Properties predicted by machine learning.

CaMgSi (Pnma), lithium substituting for magnesium (LiMg) by ML-DD-RSH-CAM (remark: further charges may be stable) => acceptor level (0/−) below Ec 0.30 eV
ScGeIF5 (Cm), zinc substituting for germanium (ZnGe) by ML-DFT-HSE06 (remark: further charges may be stable) => acceptor level (0/−) below Ec 1.72 eV
Th2Se5 (Pbcn), N on Se's site by ML-DD-RSH-CAM (remark: further charges may be stable) => acceptor level (0/−) below Ec 1.42 eV
MgSnAsP (I2_12_12_1), carbon substituting for arsenic (CAs) by ML-r²SCAN+rVV10 with HSE06 band edges (remark: further charges may be stable) => acceptor level (0/−) below Ec 1.56 eV
AgSb2Se (Pbca), rhodium substituting for selenium (RhSe) by ML-DFT-HSE06 (remark: further charges may be stable) => acceptor level (0/−) below Ec 0.50 eV
CuHgSeBr (Pmma), lithium substituting for mercury (LiHg) by ML-DD-RSH-CAM (remark: further charges may be stable) => acceptor level (0/−) below Ec 1.63 eV
Mg2SnSiAs4 (I-4), Al on Sn's site by ML-DFT-HSE06 (remark: further charges may be stable) => acceptor level (0/−) below Ec 1.81 eV
La2BN3 (C2/c), N on B's site by ML-r²SCAN with HSE06 band edges (remark: further charges may be stable) => acceptor level (0/−) below Ec 0.45 eV
Ge4Se9 (Pca2_1), phosphorus substituting for selenium (PSe) by ML-r²SCAN+rVV10 with HSE06 band edges (remark: further charges may be stable) => acceptor level (0/−) below Ec 1.11 eV
Cu2MgSnS4 (I-42m), Cu on Mg's site by ML-DD-RSH-CAM (remark: further charges may be stable) => acceptor level (0/−) below Ec 1.23 eV
GaAs (P6_3mc), carbon substituting for arsenic (CAs) by ML-r²SCAN with HSE06 band edges (remark: further charges may be stable) => acceptor level (0/−) below Ec 1.32 eV
Ag2Ga2Te3S (P1), vacant silver site (VAg) by ML-DFT-HSE06 (remark: further charges may be stable) => acceptor level (0/−) below Ec 1.48 eV
ordered Mg0.2Cd0.8Te (R3m), lithium substituting for magnesium (LiMg) by ML-DFT-HSE06 (remark: further charges may be stable) => acceptor level (0/−) below Ec 1.73 eV
ordered In1.5Ga0.5O3 (Ia-3), nitrogen substituting for oxygen (NO) by ML-r²SCAN with HSE06 band edges (remark: further charges may be stable) => acceptor level (0/−) below Ec 0.77 eV
Be2Si2As3P (C2), tellurium substituting for arsenic (TeAs) by ML-DD-RSH-CAM (remark: further charges may be stable) => acceptor level (0/−) below Ec 0.01 eV
AgBiSCl2 (Cmcm), N on S's site by ML-DFT-HSE06 (remark: further charges may be stable) => acceptor level (0/−) below Ec 1.50 eV
Sm2Ti2O5S2 (I4/mmm), nitrogen substituting for oxygen (NO) by ML-r²SCAN with HSE06 band edges (remark: further charges may be stable; 4f levels left out) => acceptor level (0/−) below Ec 1.94 eV
Ba2ZnF6 (I4/mmm), oxygen substituting for fluorine (OF) by ML-r²SCAN with HSE06 band edges (remark: further charges may be stable) => acceptor level (0/−) below Ec 4.84 eV
Sc2Mo3O12 (Pbcn), scandium on the molybdenum site (ScMo) by ML-DFT-HSE06 (remark: further charges may be stable) => acceptor level (0/−) below Ec 2.12 eV
CdGeP2 (I-42d), germanium on the phosphorus site (GeP) by ML-r²SCAN with HSE06 band edges (remark: further charges may be stable) => acceptor level (0/−) below Ec 1.06 eV
NdMoO4Br (P-1), niobium substituting for molybdenum (NbMo) by ML-r²SCAN with HSE06 band edges (remark: further charges may be stable; 4f levels left out) => acceptor level (0/−) below Ec 2.39 eV
CdBeSe2 (Pna2_1), copper substituting for cadmium (CuCd) by ML-DFT-HSE06 (remark: further charges may be stable) => acceptor level (0/−) below Ec 1.85 eV
Be2CdIn3Ag3Te9 (Cm), vacant silver site (VAg) by ML-DD-RSH-CAM (remark: further charges may be stable) => acceptor level (0/−) below Ec 1.26 eV
As2Te3 (C2/m), C on As's site by ML-DFT-HSE06 (remark: further charges may be stable) => acceptor level (0/−) below Ec 0.52 eV
AgCd2ScS4 (I-42m), F on S's site by ML-DFT-HSE06 (remark: further charges may be stable) => acceptor level (0/−) below Ec 0.38 eV
Sr3Mg2Cu2As4 (P-3m1), lithium substituting for strontium (LiSr) by ML-DFT-HSE06 (remark: further charges may be stable) => acceptor level (0/−) below Ec 0.98 eV
Ba3SrO4 (Cmmm), Cl on O's site by ML-DFT-HSE06 (remark: further charges may be stable) => acceptor level (0/−) below Ec 0.01 eV
GeS2 (P42/nmc), C on S's site by ML-DFT-HSE06 (remark: further charges may be stable) => acceptor level (0/−) below Ec 0.74 eV
Sr2CoTaO6 (Fm-3m), F on O's site by ML-DFT-HSE06 (remark: further charges may be stable) => acceptor level (0/−) below Ec 0.35 eV
Mg2ZnSe2S (Cmc2_1), gallium substituting for magnesium (GaMg) by ML-DFT-HSE06 (remark: further charges may be stable) => acceptor level (0/−) below Ec 0.46 eV
LaBi3Se6 (P2_1/m), lead substituting for bismuth (PbBi) by ML-DFT-HSE06 (remark: further charges may be stable) => acceptor level (0/−) below Ec 1.44 eV
Rh2O3 (Pbcn), F on O's site by ML-DFT-HSE06 (remark: further charges may be stable) => acceptor level (0/−) below Ec 0.23 eV